Estimated by a model fitted to DFT

Compound  Theory  Remark  Work of separation [J m⁻²]
VN(100) with a HoTe(100) overlayer  ML-predicted r2SCAN+rVV10  -  1.2
CaO(100) with a Hf3Te2(001) overlayer  ML-predicted r2SCAN+rVV10  this method failed a lab check: work of separation  0.4
P63/mmc Ta4AlC3(0001) on I-42d MgGeP2(110)  ML-predicted r2SCAN+rVV10  this method failed a lab check: work of separation  3.2
Zn2V2O7(021) with a GaP(110) overlayer  ML-predicted r2SCAN+rVV10  -  0.7
KCl(110) with a Be(0001) overlayer  ML-predicted r2SCAN+rVV10  this method failed a lab check: work of separation  0.3
P-31c Ti3O(0001) on Fm-3m PaN(111)  ML-predicted r2SCAN+rVV10  -  3.8
CaCd2P2(10-11) with a Ti4O5(101) overlayer  ML-predicted r2SCAN+rVV10  this method failed a lab check: work of separation  1.8
SrTl(100) with a tetragonal YSi2(001) overlayer  ML-predicted r2SCAN+rVV10  -  1.9
TmIn3(111) with a NbGe2(0001) overlayer  ML-predicted r2SCAN+rVV10  -  2.2
I41/amd CaCrO4(110) on P21/c Ca3WO6(001)  ML-predicted r2SCAN+rVV10  -  0.8
Gd2BiO2(101) with a ZrN(100) overlayer  ML-predicted r2SCAN+rVV10  -  1.4
Hf2Ge(211) with a Ni2Si(001) overlayer  ML-predicted r2SCAN+rVV10  -  3.8
R-3m CdCN2(11-20) on Cmc21 Bi2GeO5(100)  ML-predicted r2SCAN+rVV10  -  1.2
cubic ZnS(110) with a NiAl(110) overlayer  ML-predicted r2SCAN+rVV10  this method failed a lab check: work of separation  0.9
Rh(111) on TiB(210) (FeB structure)  ML-predicted r2SCAN+rVV10  this method has passed no lab check, and failed one on pairs that react  5.4
ScSi(010) with a TiSb2(101) overlayer  ML-predicted r2SCAN+rVV10  -  1.7
Fd-3m Fe3O4(110) on Amm2 BaTiO3(010)  ML-predicted r2SCAN+rVV10  this method failed a lab check: work of separation  2.4
Ni3S2(10-11) with a LaCd(110) overlayer  ML-predicted r2SCAN+rVV10  -  2.2
SrHfO3(001) with a CuAl(001) overlayer  ML-predicted r2SCAN+rVV10  this method failed a lab check: work of separation  1.7
ZrSi(010) with an Ag(100) overlayer  ML-predicted r2SCAN+rVV10  -  2.2
LiPd(10-11) with an IrO2(110) overlayer  ML-predicted r2SCAN+rVV10  -  2.6
ZnTe(110) with a Na2Se(111) overlayer  ML-predicted r2SCAN+rVV10  -  0.2
P63/mmc Ru(0001) on I4/mmm Th2N2Te(101)  ML-predicted r2SCAN+rVV10  this method failed a lab check: work of separation  1.5
F-43m AlAs(110) on Cmme Pb2OClF(010)  ML-predicted r2SCAN+rVV10  -  0.7
P6/mmm TaB2(10-12) on Imma BaAg2(112)  ML-predicted r2SCAN+rVV10  -  2.4
Ca3SiO(001) with a CuRhO2(10-14) overlayer  ML-predicted r2SCAN+rVV10  -  3.3
P63/mmc La(0001) on P4/mmm CoPt(001)  ML-predicted r2SCAN+rVV10  -  4.1
TaAs(001) with a BaAg2(011) overlayer  ML-predicted r2SCAN+rVV10  -  1.8
P63/mmc Lu(0001) on Fm-3m PtIn2(111)  ML-predicted r2SCAN+rVV10  -  2.6
Si(100) with an YbIn(111) overlayer  ML-predicted r2SCAN+rVV10  this method failed a lab check: work of separation  2.2
Li2CN2(101) with a Ta2Se(001) overlayer  ML-predicted r2SCAN+rVV10  this method failed a lab check: work of separation  0.3
Ta(110) with a W5Si3(110) overlayer  ML-predicted r2SCAN+rVV10  -  5